# Approximate values from a learned model for materials that may not exist (not calculations)

Au29Zn2Al9Sr4 (No. 139) / ML-r²SCAN / shear modulus G: 24.7 GPa
Ag (001)/quartz-structured GeO2 (0001) stack / ML-r²SCAN+rVV10 with HSE06 band edges / n-type Schottky barrier height: 0.22 eV
a-Zr0.6Tb0.4O1.54N0.17–GaN interface / ML-r²SCAN with hybrid band edges (remark: a learned potential made the glass; this method failed a lab check; 4f levels left out) / conduction band offset (Zr0.6Tb0.4O1.54N0.17 relative to GaN): 1.26 eV
Ge4RuH6 (No. 167) / ML-r²SCAN / effective mass of electrons: 0.58 m_e
Ge (110)/TiRh3 interface / ML-r²SCAN with HSE06 band edges (remark: this method failed a lab check) / n-type Schottky barrier height: 0.60 eV
YRbCs2H6 (No. 225) / ML-r²SCAN / bulk modulus B0: 16.3 GPa
NpSr3NaO6 (No. 3) / ML-HSE06 / predicted bandgap: 3.19 eV
KNaTe (Pnma), K migration by the vacancy mechanism, charge: 2, path: the easiest / ML-r²SCAN+rVV10 on a learned potential's paths / diffusion barrier: 0.53 eV
Pt3Sn (111) contact to single-layer antimonene / ML-r²SCAN+rVV10 / unrelaxed work of adhesion: 1.66 J m⁻²
CuH4As5Br (No. 9) / ML-HSE06 / predicted bandgap: 1.94 eV
BaBiO4B (No. 62), (100) slab / ML-r²SCAN+U / IP: 6.13 eV
Pt2BaO5 (No. 15) / ML-HSE06 / ε(0): 10.8
P4/nmm BiOBr(001) on Fd-3m Si(110), fit 4 / ML-r²SCAN+rVV10 with HSE06 band edges / valence band offset (BiOBr relative to Si): -2.51 eV
ScCrTeO6 (P-31c) / ML-r²SCAN+U and HSE06 / ε(0): 13.4
monolayer PdSe2 on PtTe / ML-r²SCAN+rVV10 / unrelaxed work of adhesion: 0.32 J m⁻²
W4V2B2C5 (No. 187), (20-21) slab / ML-r²SCAN / energy of fluorine adsorption with the regularized-restored SCAN (r²SCAN) functional: -1.81 eV